Approximate values from a learned model for possibly hypothetical materials:

Calculations on amorphous As42S58 with ML-r2SCAN+D3 (remark: a learned potential made the glass) yield a per-atom formation energy of -0.1 eV atom⁻¹.
Calculations on non-crystalline Te0.82Si0.18 with ML-r2SCAN+D3 (remark: a learned potential made the glass) yield a per-atom formation energy of 0.1 eV atom⁻¹.
Calculations on amorphous S58Al42 oxynitride with 34% N with ML-r²SCAN (remark: a learned potential made the glass) yield a per-atom formation energy of -1.9 eV atom⁻¹.
Calculations on non-crystalline Mg0.48Al0.27Si0.25O1.39 with ML-r²SCAN (remark: a learned potential made the glass) yield a per-atom formation energy of -3.0 eV atom⁻¹.
Calculations on non-crystalline Al0.42Mg0.3Ta0.28O1.63 with ML-r²SCAN (remark: a learned potential made the glass) yield a per-atom formation energy of -3.0 eV atom⁻¹.
With ML-r2SCAN+D3, we obtain for non-crystalline Te0.52Ge0.48 (remark: a learned potential made the glass) a per-atom formation energy of 0.1 eV atom⁻¹.
Calculations on amorphous As68Mg32 oxide with ML-r²SCAN (remark: a learned potential made the glass) yield a per-atom formation energy of -2.2 eV atom⁻¹.
With ML-r²SCAN, we obtain for non-crystalline Si0.61La0.16Sc0.12Y0.11O1.8 (remark: a learned potential made the glass) a per-atom formation energy of -3.2 eV atom⁻¹.
With ML-r2SCAN+D3, we obtain for amorphous Ge41Sb4Se55 (remark: a learned potential made the glass) a per-atom formation energy of -0.2 eV atom⁻¹.
Calculations on non-crystalline silicon yttrium oxynitride (Y/(Si+Y) = 0.41, N/(N+O) = 0.24) with ML-r²SCAN (remark: a learned potential made the glass) yield a per-atom formation energy of -2.8 eV atom⁻¹.
With ML-r2SCAN+D3, we obtain for non-crystalline Se0.3Si0.26Te0.25Sb0.19 (remark: a learned potential made the glass) a per-atom formation energy of -0.1 eV atom⁻¹.
Calculations on non-crystalline As0.43Se0.37Si0.07Te0.07Ga0.06 with ML-r2SCAN+D3 (remark: a learned potential made the glass) yield a per-atom formation energy of -0.1 eV atom⁻¹.
Calculations on non-crystalline silicon aluminum scandium yttrium oxynitride (Al/(Si+Al+Sc+Y) = 0.21, Sc/(Si+Al+Sc+Y) = 0.15, Y/(Si+Al+Sc+Y) = 0.04, N/(N+O) = 0.06) with ML-r²SCAN (remark: a learned potential made the glass) yield a per-atom formation energy of -3.0 eV atom⁻¹.
With ML-r²SCAN, we obtain for non-crystalline Si0.36Sc0.33Y0.31O1.68 (remark: a learned potential made the glass) a per-atom formation energy of -3.4 eV atom⁻¹.
Calculations on non-crystalline Al0.68Y0.26Ta0.06O1.56 with ML-r²SCAN (remark: a learned potential made the glass) yield a per-atom formation energy of -3.3 eV atom⁻¹.
With ML-r2SCAN+D3, we obtain for non-crystalline Se0.36As0.33Sb0.11Ge0.1Te0.1 (remark: a learned potential made the glass) a per-atom formation energy of 0.0 eV atom⁻¹.
With ML-r2SCAN+D3, we obtain for amorphous As32S55Se13 (remark: a learned potential made the glass) a per-atom formation energy of 0.0 eV atom⁻¹.
Calculations on non-crystalline S0.33As0.3Se0.21Sb0.16 with ML-r2SCAN+D3 (remark: a learned potential made the glass) yield a per-atom formation energy of -0.1 eV atom⁻¹.
Calculations on non-crystalline Al0.53Si0.38Sr0.09O1.65 with ML-r²SCAN (remark: a learned potential made the glass) yield a per-atom formation energy of -3.1 eV atom⁻¹.
With ML-r2SCAN+D3, we obtain for non-crystalline Se0.27Ga0.25As0.24Te0.24 (remark: a learned potential made the glass) a per-atom formation energy of -0.2 eV atom⁻¹.
Calculations on amorphous Ta38Al33Si17Sr12 oxide with ML-r²SCAN (remark: a learned potential made the glass) yield a per-atom formation energy of -3.1 eV atom⁻¹.
With ML-r²SCAN, we obtain for non-crystalline Mg0.62In0.38O1.19 (remark: a learned potential made the glass) a per-atom formation energy of -2.3 eV atom⁻¹.
With ML-r2SCAN+D3, we obtain for non-crystalline S0.37Te0.25As0.19Sb0.19 (remark: a learned potential made the glass) a per-atom formation energy of -0.1 eV atom⁻¹.
Calculations on non-crystalline Ge0.52Te0.34S0.14 with ML-r2SCAN+D3 (remark: a learned potential made the glass) yield a per-atom formation energy of 0.0 eV atom⁻¹.
With ML-r2SCAN+D3, we obtain for non-crystalline Te0.63Se0.19Ga0.11Sc0.07 (remark: a learned potential made the glass) a per-atom formation energy of -0.2 eV atom⁻¹.
With ML-r2SCAN+D3, we obtain for non-crystalline S0.7Si0.19Se0.11 (remark: a learned potential made the glass) a per-atom formation energy of -0.3 eV atom⁻¹.
With ML-r²SCAN, we obtain for amorphous S79Y16Ti5 oxynitride with 30% N (remark: a learned potential made the glass) a per-atom formation energy of -1.9 eV atom⁻¹.
Calculations on non-crystalline Al0.49Ta0.21Mg0.19Si0.11O1.67 with ML-r²SCAN (remark: a learned potential made the glass) yield a per-atom formation energy of -3.0 eV atom⁻¹.
With ML-r²SCAN, we obtain for amorphous Sb68In18Sc14 oxide (remark: a learned potential made the glass) a per-atom formation energy of -2.1 eV atom⁻¹.
With ML-r²SCAN, we obtain for amorphous Ge87La9Y4 oxynitride with 25% N (remark: a learned potential made the glass) a per-atom formation energy of -1.9 eV atom⁻¹.
Calculations on non-crystalline Sr0.47Si0.28Sc0.25O1.41 with ML-r²SCAN (remark: a learned potential made the glass) yield a per-atom formation energy of -3.3 eV atom⁻¹.
Calculations on amorphous As20Si6Te47S27 with ML-r2SCAN+D3 (remark: a learned potential made the glass) yield a per-atom formation energy of 0.0 eV atom⁻¹.